ML-r2SCAN predicts that tetragonal La6DyGa14Ir4Pt12 (space group P4/mmm, #123) has an intrinsic resistivity at 300 K of 43.8 uOhm cm.